Estimated by a model fitted to DFT

Compound, Method, Remark, Work of separation [J/m²]
I4/mcm Ta2Ni(211) on Fm-3m Cu(100), ML-r²SCAN+rVV10, -, 4.22
Al5C3N(0001)/PbSe(111), ML-r²SCAN+rVV10, -, 0.4
LiTl(110)/Cr2O3(01-12), ML-r²SCAN+rVV10, this method failed a lab check: work of separation, 1.57
ScGe(111)/HfGe2(010), ML-r²SCAN+rVV10, -, 2.1
R-3m CuInO2(01-12) on P63/m Si3N4(11-20), ML-r²SCAN+rVV10, -, 1.52
NbGa3(101)/In(001), ML-r²SCAN+rVV10, -, 1.97
Pnma PdGe(101) on Im-3m Ta(110), ML-r²SCAN+rVV10, -, 4.01
Fm-3m Au(110) on P4/mmm FePt(001), ML-r²SCAN+rVV10, -, 3.6
Al(110)/MgTe2(100), ML-r²SCAN+rVV10, this method failed a lab check: work of separation, 0.7
Bi(01-12)/PdS(001), ML-r²SCAN+rVV10, this method failed a lab check: work of separation, 1.13
ZrGeO4(112)/Sc2Si2O7(110), ML-r²SCAN+rVV10, -, 1.5
Im-3m K(100) on Cmcm ScGe2(010), ML-r²SCAN+rVV10, -, 1.16
P63/mmc MoS2(0001) on P42/mnm SnO2(110), ML-r²SCAN+rVV10, -, 0.36
YOF(0001)/Sb2Te3(0001), ML-r²SCAN+rVV10, -, 0.25
P63/mmc NiSb(10-11) on Fm-3m Rh2P(100), ML-r²SCAN+rVV10, -, 3.73
CaZrO3(001) with a Cu(111) overlayer, ML-r²SCAN+rVV10, this method failed a lab check: a work of adhesion's change between two substrates, 1.1
P6/mmm SrAg5(0001) on R-3c InF3(11-20), ML-r²SCAN+rVV10, this method failed a lab check: work of separation, 1.85
Fm-3m PmPo(100) on P63/mmc LiO(10-10), ML-r²SCAN+rVV10, this method failed a lab check: work of separation, 1.79
Tc(10-10)/ZrN(100), ML-r²SCAN+rVV10, -, 3.15
TiN(001) with a Pb(001) overlayer, ML-r²SCAN+rVV10, "this method has passed no lab check, and failed one on pairs that react", 0.8
TaB(010)/Hf3Ge2(100), ML-r²SCAN+rVV10, -, 4.66
NiGe(111) with a Ni(001) overlayer, ML-r²SCAN+rVV10, "this method has passed no lab check, and failed one on pairs that react", 3.68
WO2(111) with a Ce(111) overlayer, ML-r²SCAN+rVV10, "this method has passed no lab check, and failed one on pairs that react", 2.58
Ce2N2Se(01-11)/BaMg2Sb2(10-11), ML-r²SCAN+rVV10, -, 0.8